Surrogate-model predictions

{"compound": "B2 HoMg(110) grown on brownmillerite-type Ca2Al2O5(010)", "method": "estimated r2SCAN+rVV10", "remark": "this method failed a lab check: work of separation", "separation work [J/m²]": 2.19}
{"compound": "P4/mmm TiAl(001) on Fm-3m MgSe(100)", "method": "estimated r2SCAN+rVV10", "remark": "this method failed a lab check: work of separation", "separation work [J/m²]": 2.3}